Machine-learning estimates, not calculations

Crystal; Symmetry; Case; Functional; Result
monoclinic HfO2; P21/c; interstitial F next to interstitial Mn; ML-estimated HSE06; binding energy (positive means attraction) for n-type limit, E_F = E_c 0.1 eV
theta-Al2O3; C2/m; Ge on Al's site next to interstitial Li; ML-predicted HSE06; binding energy (positive means attraction) for Ge_Al⁺ + Li_i⁺ → (Ge_Al–Li_i)²⁺ -0.55 eV